# Predictions of a model fitted to DFT for materials that may not exist (not simulated directly)

La2RhAlS6 in P21/c was studied in ML-DFT-r2SCAN, where its total (electronic + ionic) dielectric constant equals 20.8.
Within ML-r2SCAN with HSE06 band edges, a TiB2 contact to 4H-SiC(000-1) (remark: this method failed a lab check) is found to have an electron barrier height of 0.32 eV.
a film of Rh(001) on NaTaO3(010) (orthorhombic perovskite type) was studied in ML-r2SCAN+rVV10 (remark: this method failed a lab check), where its ideal work of separation equals 0.85 J m⁻².
Within ML-r2SCAN+rVV10 with HSE06 band edges, a film of Bi(0001) on HfGeO4(001) (scheelite type) is found to have an electron barrier height of 1.75 eV.
Within ML-r2SCAN+rVV10, a-Si0.5Al0.44Nb0.06O1.81 (remark: a learned potential made the glass) is found to have a Young's modulus of elasticity of 86 GPa.
Within ML-DFT-r2SCAN, Zr0.77Mg0.19Y0.04 metallic glass (remark: a learned potential made the glass; the modulus is about 15% above a fully relaxed glass's) is found to have a Young's modulus of elasticity of 61 GPa.
Within ML-DFT-r2SCAN, LaHS in P-6m2, #187 is found to have a hole effective mass mh* of 0.69 mₑ.
BiTi on top of a-ZrO2 was studied in ML-DFT-r2SCAN (remark: a learned potential made the glass; this method failed a lab check), where its effective work function equals 3.83 eV.